Values estimated by a neural network:

a GaAs1−xPx (x = 0.1875)/GaAs0.125P0.625Sb0.25 heterostructure, coherently strained to (110)-oriented Ge was studied in ML-HSE06+SOC (remark: this method failed a lab check), where its valence band lineup (GaAs0.8125P0.1875 measured from GaAs0.125P0.625Sb0.25) equals -0.15 eV.
a PbTiO3/LaGaxSc1−xO3 (x = 0.5) heterostructure, coherently strained to (001)-oriented BaTiO3 was studied in an ML model of a dielectric-dependent hybrid+SOC (remark: this method failed a lab check), where its valence band lineup (PbTiO3 measured from LaGa0.5Sc0.5O3) equals 1.14 eV.